Estimated by a model fitted to DFT

| formula | symmetry | system | theory | remark | result |
|---|---|---|---|---|---|
| cubic Y2O3 | - | C_O-La_Y complex | ML-predicted HSE06 | shallow levels aren't counted | transition level below conduction band (0/-1) 2.3 eV |
| Hf0.5Zr0.5O2 in hafnia's polar orthorhombic form, with Hf and Zr in alternate (001) planes | - | Cd on Hf's site next to W on Hf's site | surrogate HSE06 | shallow levels aren't counted | transition level below conduction band (-3/-5) 0.33 eV |
| monoclinic HfO2 | - | Br on the O sublattice and a single Cr interstitial on neighbouring sites | estimated HSE06 | shallow levels aren't counted | ε(+3/+2) measured down from the conduction band edge 3.1 eV |
| fluorite CeO2 | - | H_i interstitial next to a manganese interstitial | ML-predicted HSE06 | shallow levels aren't counted | +3/+2 thermodynamic level below the CBM 1.49 eV |
| α-SnO | P4/nmm | complex of molybdenum on the tin site and a H_i interstitial | ML-estimated HSE06 | shallow levels aren't counted | +3/+2 level below the conduction band minimum 0.5 eV |
| β-Ga2O3 | C2/m | N_O-C_i complex | ML-estimated HSE06 | shallow levels aren't counted | charge transition level (+2/+1) below the conduction band minimum 3.03 eV |
| monoclinic ZrO2 | P21/c | single Sr atom replacing Zr with an interstitial Ni atom as its nearest neighbour | surrogate HSE06 | shallow levels aren't counted | transition level below conduction band (-1/-2) 1.63 eV |
| wurtzite GaN | - | complex of an I_N substitution and a Nb atom occupying a Ga site | ML-estimated HSE06 | shallow levels aren't counted | depth of the +4/+3 level below the CBM 1.95 eV |